Rough figures, taken from calculations and perturbed at random.

Approximate DFT-r2SCAN puts the barrier height for electrons going from Ge to Si0.5Ge0.5 for the Si0.5Ge0.5/Ge(001) interface (remark: the alloy is an ordered stand-in) at -0.1 eV.
For a system consisting of the In0.25Ga0.75N/GaN(0001) heterojunction, the approximate DFT-r2SCAN barrier height for electrons going from GaN to In0.25Ga0.75N is about -0.56 eV.
In this work, the barrier height for electrons going from Si to Ge for the Ge/Si(110) heterojunction at the approximate DFT-r2SCAN level is 0.11 eV.
This section concerns the interface of Si on Si0.75Ge0.25(001) (remark: the alloy is an ordered stand-in), whose barrier height for electrons going from Si0.75Ge0.25 to Si in approximate DFT-r2SCAN is about -0.1 eV.
Method: approximate DFT-HSE06; property: barrier height for electrons going from GaSb to InAs; structure: the InAs/GaSb(001) heterojunction; value: about -0.8 eV.
Question: For the Si0.75Ge0.25/Si(110) interface (remark: the alloy is an ordered stand-in), what is the barrier height for electrons going from Si to Si0.75Ge0.25 in approximate DFT-r2SCAN? Answer: about -0.12 eV.
What does approximate DFT-r2SCAN give for the barrier height for electrons going from InP to In0.5Ga0.5As of the In0.5Ga0.5As/InP(001) heterojunction? about -0.4 eV.
For the interface of Si0.5Ge0.5 on Si(111) (remark: the alloy is an ordered stand-in), the barrier height for electrons going from Si to Si0.5Ge0.5 expected from approximate DFT-r2SCAN is 0.05 eV.
Approximate DFT-r2SCAN predicts the barrier height for electrons going from InP to In0.5Al0.5As for the interface of In0.5Al0.5As on InP(001) to be 0.30 eV.
